Properties predicted by machine learning for possibly hypothetical materials:

Calculations on Bi3InS6 in R3m, no. 160 with ML-DFT (r2SCAN) yield a r2SCAN-BTE orientationally averaged lattice thermal conductivity at 300 K in the isotopically pure limit of 1.39 W m-1 K-1.
With ML-r²SCAN+rVV10 with HSE06 band edges, we obtain for monolayer WSe2 on TaN(100) (remark: this method failed a lab check) a barrier height Φ_Bn of 0.44 eV.
Calculations on the (001) face of N2Se2Sn in C2/m, no. 12 with ML-r²SCAN+rVV10 yield an ionization potential (IP) of 5.93 eV.
With ML-DFT (r2SCAN), we obtain for the (001) face of Po5Rb2 in C2/m, no. 12 a work function of 3.57 eV.
With ML-hybrid DFT (HSE06), we obtain for Cu2Li4O in P4/nmm, no. 129 an estimated bandgap of 0.00 eV.
With ML-r²SCAN with HSE06 band edges, we obtain for F_O in Ba2O4Ti in P2_1/c, no. 14 (remark: further charges may be stable) a transition level ε(1+/0) measured from the VBM of 4.54 eV.
Calculations on PrRuSi in P4/nmm, no. 129 with ML-DFT (r2SCAN) yield a B_0 of 78 GPa.
Calculations on Ca6Mn3OS2Se6 in P-3m1, no. 164 with ML-hybrid DFT (HSE06) yield an ion-clamped dielectric constant of 5.40.